Estimates, from a fitted model

Columns: ML-estimated total thermal conductivity [W/(m K)]; ML-estimated atomic volume [Å³]; ML-estimated bulk modulus [GPa]; ML-estimated heat of formation [eV per atom]
KBaPb6O3F9 = 0.59 18.35 37.9 -2.31
Ho2W3O12 = 2.3 14.13 73 -2.76
In0.95Al0.05P = 19 25.1 70 -0.36
Mn0.8245Cu0.1455Fe0.02Mg0.005CO3 = 4.5 10.48 103 -1.74
Pt0.99Pd0.01 = 68 15.11 289 0.02
ZrBr3.0685F0.1615 = 0.9 30.9 16.0 -1.70
Cd0.9Be0.1Se = 2.7 26.6 56 -0.72
Al0.25Y0.75H3 = 3.7 9.39 65 -0.47
Ir2PdSm = 19 17.68 179 -0.59
Sb2Pt3S6 = 3.6 20.4 54 -0.42
RuP3 = 22 15.21 165 -0.58
Pnma NiSb3 = 21 22.9 86 -0.16
BaPdSn = 4.6 28.2 53 -0.82
HgIrPdF7 = 1.6 14.09 49.1 -1.52
SeVFe2 = 5.5 13.41 112 -0.31
CoPdTl = 14 16.00 119 0.00